{"formula": "ScB2 on β-Ga2O3(-201)", "xc": "ML-r2SCAN with HSE06 band edges", "remark": "this method failed a lab check", "n-SBH [eV]": -0.26}
{"formula": "Cu2ZnSiS4", "sg": "I-4", "xc": "ML-r2SCANh", "remark": "without LO-TO splitting", "highest Γ-point phonon frequency [cm-1]": 503}
{"formula": "In7AlAs8", "sg": "F-43m", "case": "N_{i} defect", "xc": "an ML model of the study of a defect (r2SCAN+rVV10, against HSE06's band edges, with one trapped carrier's self-interaction removed)", "remark": "further charges may be stable", "formation energy of the defect with the Fermi level at mid-gap, under growth conditions that favour it [eV]": 4.10}
{"formula": "Cd2Ge2As3P", "sg": "C2", "case": "In_{Cd} defect", "xc": "ML-HSE06", "remark": "further charges may be stable", "transition level ε(+/0) measured from the VBM [eV]": 0.80}
{"formula": "Al0.5625Ga0.4375As0.5Sb0.5/InxAl1−xAs (x = 0.3125) heterojunction, (110) orientation, at the in-plane lattice constant of InP", "xc": "ML-HSE06 with spin–orbit coupling", "remark": "this method failed a lab check", "conduction band lineup (In0.3125Al0.6875As measured from Al0.5625Ga0.4375As0.5Sb0.5) [eV]": -0.28}
{"formula": "BeCo contact to AlGaAs2(001)", "xc": "ML-r2SCAN", "specific interfacial energy [J/m²]": 1.20}
{"formula": "Sr2MgAgBiF10", "sg": "P42nm", "case": "interstitial F", "xc": "ML-r2SCAN with HSE06 band edges", "remark": "further charges may be stable", "transition level ε(+/0) measured from the VBM [eV]": 0.77}
{"formula": "Mg3RhIn3", "sg": "P63/mmc", "case": "interchange of one Rh atom and one In atom, charge: 0", "xc": "ML-r2SCAN", "defect formation energy E_form of a closely spaced antisite pair [eV]": 1.43}
{"formula": "BaRh2In2Ga", "sg": "P4/mmm", "xc": "ML-r2SCAN", "estimated bandgap energy [eV]": 0.00}
{"formula": "β-Hf(100) on top of ZnSiN2(010)", "xc": "ML-r2SCAN+rVV10", "remark": "this method failed a lab check", "work of separation W_sep [J/m²]": 3.27}
{"formula": "RbDyS2(10-14)/Ta3N5(001) junction, lattice match 2", "xc": "ML-r2SCAN+rVV10 with HSE06 band edges", "remark": "4f levels left out", "valence band lineup (RbDyS2 measured from Ta3N5) [eV]": -0.24}
{"formula": "K12PbTi11S30", "sg": "P1", "xc": "ML-r2SCAN", "heat of formation [eV/atom]": -1.50}
{"formula": "BaNiF6(11-20)/AlSb(100) junction", "xc": "ML-r2SCAN+rVV10 with HSE06 band edges", "valence band lineup (BaNiF6 measured from AlSb) [eV]": -3.38}
{"formula": "LuSbO3", "sg": "R3c", "xc": "ML-r2SCAN+rVV10", "heat of formation [eV/atom]": -2.63}
{"formula": "ZrNi4As2", "sg": "P42/mnm", "case": "(201) surface", "xc": "ML-r2SCAN+rVV10", "work function φ [eV]": 4.52}
{"formula": "amorphous Si60Ga40 oxynitride with 32% N", "xc": "an ML model of a learned potential", "density ρ [g/cc]": 3.22}